Estimated by a model fitted to DFT

## Fd-3m Gd2Sn2O7(110)/F-43m AlP(110)
ML-estimated r2SCAN+rVV10 results
work of interfacial separation: 1.3 J/m2

## C2/c LaNbO4(010)/Cmc21 HfGeTe4(010)
ML-estimated r2SCAN+rVV10 results
work of interfacial separation: 0.28 J/m2

## Fm-3m ZrC(100)/Pnma NiGe(001)
ML-estimated r2SCAN+rVV10 results
work of interfacial separation: 2.14 J/m2

## P63/mmc Pm(0001)/I-42d AgAlTe2(110)
ML-estimated r2SCAN+rVV10 results
remark: this method failed a lab check: work of separation
work of interfacial separation: 1.65 J/m2